Estimates for ideal, clean interfaces

{"formula": "cubic Nb₃Pt(100) covered by η′-Cu₆Sn₅(001)", "xc": "ML-r2SCAN+rVV10", "interfacial work of separation [J/m^2]": 3.4}
{"formula": "tetragonal TaO₂(100) covered by hexagonal WC(11-20)", "xc": "ML-r2SCAN+rVV10", "interfacial work of separation [J/m^2]": 4.6}
{"formula": "cubic SrS(100) covered by trigonal CaMg₂N₂(0001)", "xc": "ML-r2SCAN+rVV10", "interfacial work of separation [J/m^2]": 0.6}
{"formula": "perovskite KMgH₃(100) covered by hexagonal Pt₂Si₃(10-10)", "xc": "ML-r2SCAN+rVV10", "remark": "this method failed a lab check: work of separation", "interfacial work of separation [J/m^2]": 0.9}
{"formula": "orthorhombic In₄Se₃(010) covered by tetragonal SnF₄(001)", "xc": "ML-r2SCAN+rVV10", "interfacial work of separation [J/m^2]": 0.3}
{"formula": "hexagonal Cr₂AlC(0001) covered by cubic VN(100)", "xc": "ML-r2SCAN+rVV10", "interfacial work of separation [J/m^2]": 3.3}
{"formula": "cubic MnSe(100) covered by hexagonal NbAu₂(11-20)", "xc": "ML-r2SCAN+rVV10", "remark": "this method failed a lab check: work of separation", "interfacial work of separation [J/m^2]": 1.7}
{"formula": "V(110)/α-MoB-structured MoB(110) interface", "xc": "ML-r2SCAN+rVV10", "remark": "this method has passed no lab check, and failed one on pairs that react", "interfacial work of separation [J/m^2]": 5.2}
{"formula": "tetragonal CuGaS₂(110) covered by monoclinic ScTaO₄(110)", "xc": "ML-r2SCAN+rVV10", "interfacial work of separation [J/m^2]": 1}
{"formula": "tetragonal FePt(101) covered by rhombohedral Bi(0001)", "xc": "ML-r2SCAN+rVV10", "interfacial work of separation [J/m^2]": 1.6}
{"formula": "hexagonal LaZn₅(10-10) covered by L12 ThRh₃(100)", "xc": "ML-r2SCAN+rVV10", "interfacial work of separation [J/m^2]": 4.5}
{"formula": "P42/nmc ZrO2(001) on Fm-3m NaF(100)", "xc": "ML-r2SCAN+rVV10", "interfacial work of separation [J/m^2]": 0.6}